# ML estimates (not simulated directly)

[ML-r²SCAN+U] V2MnTl2SrO8 [C2/c]: bulk elastic modulus = 61 GPa
[ML-r²SCAN] Zr3TeS [Cmcm]: bulk elastic modulus = 114 GPa